Properties predicted by machine learning for real and hypothetical materials:

compound  functional  remark  electron barrier [eV]
amorphous Si0.8Zn0.2O1.8 on GaAs  ML-r²SCAN with hybrid band edges  a learned potential made the glass; this method failed a lab check  2.78
GaN/amorphous P<sub>0.9</sub>Be<sub>0.1</sub>O<sub>2.35</sub> interface  ML-r²SCAN with hybrid band edges  a learned potential made the glass; this method failed a lab check  4.86
SiGe<sub>3</sub>/amorphous Si<sub>0.7</sub>Ti<sub>0.3</sub>O<sub>2</sub> interface  ML-r²SCAN with hybrid band edges  a learned potential made the glass; this method failed a lab check  2.05
GaN/amorphous La<sub>0.8</sub>Y<sub>0.2</sub>O<sub>1.5</sub> interface  ML-r²SCAN with hybrid band edges  a learned potential made the glass; this method failed a lab check  1.65